This document contains no calculations or measurements, only machine-learned estimates of what each named method would give. Some random noise has been added.

We report the estimated r2SCAN+rVV10 relaxed work of separation (cost per unit area of detaching the film, with the impurity on the more favourable face) for the In(101)-on-N-ended tungsten carbide-type TaN(0001) interface carrying nitrogen at 0.57 monolayer coverage (remark: this method has passed no lab check, and failed one on pairs that react) as 1.9 J/m^2.
For antimony occupying one Si site placed at the amorphous SrO-on-SiGe(100) interface (remark: an idealized interface; a learned potential made the glass), we find the estimated r²SCAN best-site segregation energy (interface minus semiconductor interior) to be 0.0 eV.
The estimated r²SCAN prediction for the work of adhesion (energy per area to part the interface into relaxed surfaces, leaving the impurity where the energy is lower) of a layer of Sb(0001) on a substrate of B-ended ScB₂(112̄1) with a sheet density of 6.7e14 chromium atoms per cm² sandwiched between them (remark: not checked against measurements) is about 2.1 J/m^2.
The estimated HSE prediction for the E_b for neutral pair from neutral constituents (positive = bound) of the (Fe(Si)–Ru(i)) defect complex in zinc-blende SiGe (modeled as an ordered alloy) is 1.8 eV.
What does estimated HSE give for the E_b (positive means attraction) for neutral defects of H on P's site next to interstitial Ni in zinc-blende GaP (F-43m)? 2.8 eV.
System: the Cl_O-Li_Sn complex in rutile tin dioxide (P4₂/mnm, no. 136); functional: estimated HSE; binding energy of the complex (neutral defects, isolated defects minus complex): 4.27 eV.
Estimated HSE puts the trap binding energy (last interstitial only, all species neutral, positive if trapped) for interstitial cobalt attached to the Be2V complex in diamond cubic Si (Fd-3m) at 2.5 eV.
If estimated r2SCAN+rVV10 is used for Sb(0001) deposited over an amount of nitrogen equivalent to 1.88 ML on Si-ended W₅Si₃(110) (remark: this method has passed no lab check, and failed one on pairs that react), the resulting work of separation (relaxed separated slabs minus the joined interface, per unit area, with the impurity on its preferred side) is 0.4 J/m^2.
Property: dopant segregation energy; system: substitutional bismuth placed at the HfN-on-SiGe(110) interface (remark: an idealized interface); estimated r²SCAN value: about -1.8 eV.
What does estimated HSE give for the pairwise binding energy of an adsorbed lithium atom as a nearest neighbour of one gold atom in place of a host W atom in monolayer WSe₂ (remark: all defects neutral)? 1.9 eV.
The estimated HSE binding energy for neutral defects (energy released on pairing) for Mn on La's site next to P on Al's site in rhombohedral LaAlO3 (R-3c) is about 1.7 eV.
